ML-r2SCAN+rVV10 with HSE06 band edges predicts that AlInAs2 (112) [zincblende (110)] deposited on cubic zinc sulfide (110) has a valence-band edge of AlInAs2 above that of ZnS of 1.48 eV.
ML-r2SCAN+rVV10 with HSE06 band edges predicts that Te-site N (N_Te) in YLiTe2 (space group P-42_1m, #113) (remark: further charges may be stable) has a charge-state transition level (0/-) referenced to the VBM of 0.06 eV.
ML-r2SCAN meta-GGA predicts that Ru in Ir at 750 K has a grain boundary segregation free energy of -0.07 eV.
ML-HSE06 + SOC gives the In0.375Al0.25Ga0.375As/In0.1875Ga0.8125As0.875P0.125 heterojunction (substrate: InP(110)) (remark: this method failed a lab check) a conduction-band edge of In0.1875Ga0.8125As0.875P0.125 above that of In0.375Al0.25Ga0.375As of -0.23 eV.
ML-r2SCAN+rVV10 with HSE06 band edges predicts that titanium dioxide (101) (P4_2/mnm) covered by copper (111) (remark: this method failed a lab check) has an n-SBH of 0.49 eV.
ML-r2SCAN meta-GGA predicts that a-Al2O3 with a Ga3Y overlayer (remark: a learned potential made the glass; this method failed a lab check) has an effective work function of the metal on the dielectric of 3.62 eV.
ML-r2SCAN and HSE06 predicts that La2Cd2O5 (space group C2/m, #12) has an optical dielectric constant of 4.26.
ML-r2SCAN meta-GGA predicts that crystalline Ta3ZrN4 on amorphous SiO2 (remark: a learned potential made the glass) has an unrelaxed work of adhesion of 0.56 J m⁻².
ML-r2SCAN meta-GGA gives Hf3Mn2Co7 (space group R-3m, #166) a shear modulus μ of 70 GPa.
ML-r2SCAN meta-GGA gives a pair of Fe_Si and Si_Fe antisite defects in Fe2Si11 (space group I-43m, #217) (charge: 0) a formation energy of a pair of neighbouring anti-site defects of 2.72 eV.
ML-r2SCAN+rVV10 gives strontium oxide (100) with a LiC (011) overlayer (remark: this method failed a lab check) a work per unit area to separate the interface into two free surfaces of 0.65 J m⁻².
ML-r2SCAN+rVV10 with HSE06 band edges predicts that yttrium orthoaluminate (010) (orthorhombic perovskite structure) with a tungsten (110) overlayer has an n-SBH of 3.55 eV.
ML-r2SCAN with HSE06 band edges gives an iron germanide/diamond (100) stack (remark: this method failed a lab check) an n-SBH of 4.32 eV.
ML-r2SCAN with HSE06 band edges predicts that a F interstitial (F_i) in ZnF2 (space group Pbcn, #60) (in the growth that favours it most) (remark: further charges may be stable) has a defect formation energy E^f for a mid-gap Fermi level of 1.46 eV.
ML-HSE06 hybrid DFT gives La on Sr's site in Sr2Cd(BO3)2 (space group C2/m) (remark: further charges may be stable) a charge-state transition level (+/0) referenced to the VBM of 4.68 eV.
ML-r2SCAN+rVV10 with HSE06 band edges gives Sn-site Pr (Pr_Sn) in SnSe2 (space group P-3m1, #164) (remark: further charges may be stable; 4f levels left out) a charge-state transition level (0/-) referenced to the VBM of 0.37 eV.
ML-r2SCAN+rVV10 predicts that non-crystalline 48SiO2·36GeO2·16ZrO2 (remark: a learned potential made the glass) has a dens. of 3.15 g/cm^3.
ML-r2SCAN+rVV10 predicts that 2L-SnSb2Te4 (remark: this method failed a lab check) has an energy per unit area required to separate the layers of 0.326 J m⁻².
ML-HSE06 hybrid DFT predicts that non-crystalline Ga11Sb14Se75 (remark: a learned potential made the glass) has an estimated Eg (without band tails) of 1.59 eV.
ML-HSE06 hybrid DFT predicts that an O vacancy (V_O) in BaPdO2 (space group Cmcm, #63) (remark: further charges may be stable) has a charge-state transition level (+/0) referenced to the VBM of 0.69 eV.
ML-DFT (PBEsol) predicts that a (11-20)-oriented Mn3Ru5OsSn3 surface (space group P3m1, #156) has a specific surface energy of 2.10 J m⁻².
ML-BEEF-vdW gives AsRhP (space group Pnma, #62) a ΔEf of -0.59 eV atom⁻¹.
ML-HSE06 + SOC predicts that the InGaP (18.75% In)/AlAsSb (25% Sb) heterojunction (substrate: GaP(001)) (remark: this method failed a lab check) has a conduction-band edge of AlAs0.75Sb0.25 above that of In0.1875Ga0.8125P of -0.60 eV.
ML-r2SCAN+rVV10 gives a nickel (100) contact to single-layer germanium selenide a rigid work of separation of 3.47 J m⁻².